# Output of a DFT surrogate for possibly hypothetical materials (not simulated directly)

ML-r2SCAN run on CuGe₂P₃ [Imm2, orthorhombic], neutral P monovacancy (V_P), P-rich finished: formation energy E_f = 1.54 eV
ML-r²SCAN, quasi-harmonic to first order run on C₄HfZr₄ [C2/m, monoclinic] finished: mean linear thermal expansion coefficient at 300 K from r2SCAN = 5.3 ×10⁻⁶ K⁻¹